Output of a DFT surrogate.

BaPF$_7$ (space group P1) by ML-r2SCAN+rVV10 -> heat of formation -3.38 eV/atom